Machine-learning estimates, not calculations

Within ML-estimated DFT-HSE06, the P$_{Hf}$-C$_{O}$ associate in monoclinic hafnium oxide is found to have an association energy for neutral pair from neutral constituents (energy cost of separating the pair) of 3.72 eV.

The Nb$_{Al}$-Mn$_{Al}$ associate in aluminum nitride was studied in ML-estimated DFT-HSE06, where its association energy for Mn$_{Al}^{0}$ + Nb$_{Al}^{2+}$ ⇌ (Mn$_{Al}$-Nb$_{Al}$)$^{2+}$ (energy cost of separating the pair) equals 0.21 eV.